These calculated values have been blurred a little, so none is exact.

For the energy change on moving the impurity from bulk silicon to the interface for the fluorine interstitial defect at the interface formed by Si0.75Ge0.25 on the (110) face of silicon (0.6×10¹⁴ per cm²) (remark: the alloy is an ordered stand-in), the approximate r2SCAN value is about 0.0 eV.
Here the energy change on moving the impurity from bulk germanium to the interface for indium substituted for germanium or silicon at the interface of Ge grown on Si(111) (1.95×10¹⁴ per cm²) is given by approximate r2SCAN as -0.03 eV.
As for Bi incorporated on As or P sites at the In0.5Ga0.5As/InP(001) heterojunction interface (1.43×10¹⁴ per cm²), the interfacial segregation energy relative to bulk InP with approximate HSE06 comes out at -0.1 eV.
Going by approximate HSE06, the interfacial segregation energy relative to bulk Si0.5Ge0.5 for Zn_Ge or Zn_Si at the Si0.5Ge0.5/Ge(001) heterointerface (1.55×10¹⁴ per cm²) (remark: the alloy is an ordered stand-in) should be -0.36 eV.
Approximate r2SCAN predicts the energy change on moving the impurity from bulk silicon to the interface for GaP on Si(001) with C incorporated on Si sites at the interface (1.69×10¹⁴ per cm²) to be -0.37 eV.
Estimated interfacial segregation energy relative to bulk GaAs for Bi in place of As at the interface of Al0.5Ga0.5As on GaAs(001) (1.56×10¹⁴ per cm²) (approximate HSE06): about 0.04 eV.
Within the approximate HSE06 approximation, the interfacial segregation energy relative to bulk Al0.25Ga0.75N for In incorporated on Al or Ga sites at the Al0.25Ga0.75N/GaN(0001) heterojunction interface (2.85×10¹⁴ per cm²) takes the value 0.0 eV.
Note on P_Ge or P_Si at the Si0.5Ge0.5/Ge(001) heterointerface (0.78×10¹⁴ per cm²) (remark: the alloy is an ordered stand-in): interfacial segregation energy relative to bulk Si0.5Ge0.5 with approximate r2SCAN is 0.13 eV.
Approximate HSE06 | the hydrogen interstitial defect at the interface formed by Si0.5Ge0.5 on the (001) face of silicon (1.69×10¹⁴ per cm²) (remark: the alloy is an ordered stand-in) | interfacial segregation energy relative to bulk Si0.5Ge0.5 | -0.05 eV
For B substituting for Al, Ga or In at the In0.5Al0.5P/In0.5Ga0.5P(001) interface (0.78×10¹⁴ per cm²), the interfacial segregation energy relative to bulk In0.5Ga0.5P expected from approximate r2SCAN is about 0.01 eV.
The approximate r2SCAN number for the interfacial segregation energy relative to bulk InP of Te incorporated on As or P sites at the In0.5Ga0.5As/InP(001) heterojunction interface (1.43×10¹⁴ per cm²) is about -0.15 eV.
Entry for substitutional Se on the As site at the In0.25Ga0.75As/GaAs(001) interface (1.56×10¹⁴ per cm²): approximate r2SCAN interfacial segregation energy relative to bulk GaAs = -0.12 eV.
Using approximate r2SCAN, we find that the interfacial segregation energy relative to bulk Si0.5Ge0.5 for the oxygen interstitial defect at the interface formed by Si0.5Ge0.5 on the (111) face of silicon (0.65×10¹⁴ per cm²) (remark: the alloy is an ordered stand-in) is 0.10 eV.
Our approximate r2SCAN estimate of the energy change on moving the impurity from bulk silicon to the interface for Sn in place of Ge or Si at the interface of Ge on Si(110) (1.59×10¹⁴ per cm²) is about 0.02 eV.
Next is N incorporated on Ge or Si sites at the boundary between the Si0.5Ge0.5 layer and the underlying Si(110) (1.19×10¹⁴ per cm²) (remark: another sort of site lies lower; the alloy is an ordered stand-in), where approximate r2SCAN puts the interfacial segregation energy relative to bulk Si0.5Ge0.5 at about 0.00 eV.
Q: What is the approximate r2SCAN energy change on moving the impurity from bulk silicon to the interface for the lithium interstitial defect at the interface formed by Si0.5Ge0.5 on the (111) face of silicon (0.65×10¹⁴ per cm²) (remark: the alloy is an ordered stand-in)? A: about -0.06 eV.
In approximate HSE06, the interfacial segregation energy relative to bulk GaN associated with the chlorine interstitial at the interface between Al0.25Ga0.75N and the GaN(0001) substrate (2.85×10¹⁴ per cm²) (remark: a nearly equal site gives another shift) is about -0.09 eV.
If you need the interfacial segregation energy relative to bulk In0.5Ga0.5As for Cd substituting for Al, Ga or In at the In0.5Al0.5As/In0.5Ga0.5As(001) interface (0.72×10¹⁴ per cm²), approximate r2SCAN gives about 0.0 eV.
